Estimated by a model fitted to DFT

Compound  Theory  Work of separation [J/m²]
MoP(10-11) on a Sr2Nb5O9(001) substrate  surrogate r²SCAN+rVV10  2.05